Machine-learning estimates, not calculations

| crystal | theory | remark | result |
|---|---|---|---|
| ZrSi2(021) (Cmcm) on top of Al(110) (Fm-3m) | surrogate r2SCAN+rVV10 | - | separation work 2.08 J m⁻² |
| P63/mmc Nb2GaC(0001) on I4/mmm MoSi2(110) | surrogate r2SCAN+rVV10 | - | separation work 5.1 J m⁻² |
| NbB2(10-11) (P6/mmm) on top of Nb2C(100) (Pnma) | surrogate r2SCAN+rVV10 | - | separation work 3.13 J m⁻² |
| Sb2S3(100) (Pnma) on top of Si3N4(10-10) (P31c) | surrogate r2SCAN+rVV10 | - | separation work 1.14 J m⁻² |
| Fm-3m LaMg3(100) on R3m MoS2(0001) | surrogate r2SCAN+rVV10 | this method failed a lab check: work of separation | separation work 1.14 J m⁻² |
| ZrO2(111) (Fm-3m) on top of ZnSnSb2(101) (I-42d) | surrogate r2SCAN+rVV10 | - | separation work 0.5 J m⁻² |
| VH2(111) (Fm-3m) on top of Ba5Nb4O15(0001) (P-3m1) | surrogate r2SCAN+rVV10 | this method failed a lab check: work of separation | separation work 0.47 J m⁻² |
| Sr(111) on top of MgF2(100) | surrogate r2SCAN+rVV10 | this method failed a lab check: a work of adhesion's change between two substrates | ideal work of separation (W_sep) 0.43 J m⁻² |
| Fm-3m Ir(100) on Im-3m W(100) | surrogate r2SCAN+rVV10 | - | separation work 6.64 J m⁻² |
| P63/mmc AuSn(10-10) on P-3m1 BaMg2P2(10-11) | surrogate r2SCAN+rVV10 | this method failed a lab check: work of separation | separation work 0.87 J m⁻² |
| P-3m1 Ag2F(10-10) on R-3c LaCuO3(10-14) | surrogate r2SCAN+rVV10 | - | separation work 1.28 J m⁻² |
| Pd7Se2(001) (P2_1/c) on top of ThTe(100) (Pm-3m) | surrogate r2SCAN+rVV10 | - | separation work 4.97 J m⁻² |
| Ni2In3(0001) (P-3m1) on top of PbF2(111) (Fm-3m) | surrogate r2SCAN+rVV10 | this method failed a lab check: work of separation | separation work 0.64 J m⁻² |
| Fd-3m ZrW2(110) on P63mc CdSe(11-20) | surrogate r2SCAN+rVV10 | this method failed a lab check: work of separation | separation work 2.38 J m⁻² |
| LiTa3O8(110) (C2/c) on top of Cu2SiS3(010) (Cc) | surrogate r2SCAN+rVV10 | - | separation work 0.61 J m⁻² |
| Cu2HgGeS4(001) (I-42m) on top of AlInP2(100) (P-4m2) [zincblende (110)] | surrogate r2SCAN+rVV10 | - | separation work 0.62 J m⁻² |